Estimates for ideal, clean interfaces

P4/mmm FePt(001) on P63/mmc CuAlO2(10-10)
functional: ML-predicted r2SCAN+rVV10
remark: this method failed a lab check: work of separation
work of interfacial separation: 1.82 J/m^2

MgPd(100) [Pm-3m]/MoS2(0001) [P63/mmc] stack
functional: ML-predicted r2SCAN+rVV10
remark: this method failed a lab check: work of separation
work of interfacial separation: 1.14 J/m^2

Mg(0001)/Ta3N5(011) interface
functional: ML-predicted r2SCAN+rVV10
remark: this method failed its lab check
work of separation (WoS): 1.33 J/m^2

Be(0001)/W2C(111) interface
functional: ML-predicted r2SCAN+rVV10
remark: this method has passed no lab check, and failed one on pairs that react
work of separation (WoS): 3.17 J/m^2

ThCu2P2(0001) [P-3m1]/HfS2(0001) [P-3m1] stack
functional: ML-predicted r2SCAN+rVV10
work of interfacial separation: 0.45 J/m^2

Ho(0001) [P63/mmc]/Ti2AlN(0001) [P63/mmc] stack
functional: ML-predicted r2SCAN+rVV10
work of interfacial separation: 3.35 J/m^2

FePt(101) [P4/mmm]/CaZn2As2(0001) [P-3m1] stack
functional: ML-predicted r2SCAN+rVV10
remark: this method failed a lab check: work of separation
work of interfacial separation: 1.74 J/m^2

Cr2AlC(0001) [P63/mmc]/Mo5Si3(101) [I4/mcm] stack
functional: ML-predicted r2SCAN+rVV10
work of interfacial separation: 5.35 J/m^2